Machine-learning estimates, not calculations

With estimated r²SCAN+rVV10, we obtain for Fe(100) deposited on Ni3Se2(11-20) a work of separation (WoS) of 3.5 J/m^2. Calculations on V(100) deposited on CuAl2(101) with estimated r²SCAN+rVV10 yield a work of separation (WoS) of 3.6 J/m^2. With estimated r²SCAN+rVV10, we obtain for NiGe(001) deposited on PdCoO2(01-15) a work of separation (WoS) of 2.9 J/m^2. With estimated r²SCAN+rVV10, we obtain for Pm-3m MgAu(100) on P63/mmc Hf3Al3C5(0001) a work of separation (WoS) of 2.7 J/m^2. With estimated r²SCAN+rVV10, we obtain for Pb2OClF(010) deposited on BiOBr(001) a work of separation (WoS) of 0.3 J/m^2. With estimated r²SCAN+rVV10, we obtain for C2/m TaSb2(20-1) on Fd-3m PrMg2(110) a work of separation (WoS) of 2.1 J/m^2. With estimated r²SCAN+rVV10, we obtain for I4/mcm Nb5Si3(100) on Pna21 ZnSiN2(010) (remark: this method failed a lab check: work of separation) a work of separation (WoS) of 2.8 J/m^2. With estimated r²SCAN+rVV10, we obtain for NbB2(10-11) deposited on ZnTiO3(0001) (remark: this method failed a lab check: work of separation) a work of separation (WoS) of 1.2 J/m^2. Calculations on NiAs(10-10) deposited on ScAl3(110) with estimated r²SCAN+rVV10 yield a work of separation (WoS) of 2.3 J/m^2. Calculations on tetragonal BaTiO3(100) deposited on orthorhombic SrZrO3(101) with estimated r²SCAN+rVV10 yield a work of separation (WoS) of 3 J/m^2. With estimated r²SCAN+rVV10, we obtain for SrNbO3(100) deposited on CaAg(001) a work of separation (WoS) of 1.5 J/m^2. Calculations on Pd(001) in contact with C40-structured NbSi2(11−21) with estimated r²SCAN+rVV10 (remark: this method has passed no lab check, and failed one on pairs that react) yield an interfacial cleavage energy of 4.3 J/m^2.